IIRC the ML-estimated energy gap of the erbium magnesium bismuth oxide Er2MgBi8O16 (P2_1/c, #14) is around 3.46 eV.
Reminder to self: ML-estimated forbidden gap of the yttrium scandium nitride Y0.94Sc0.06N = 1.96 electron volts.
At 300 K, the cobalt zirconium selenide CoZrSe3 has an ML-estimated band gap E_g of 0.8 eV.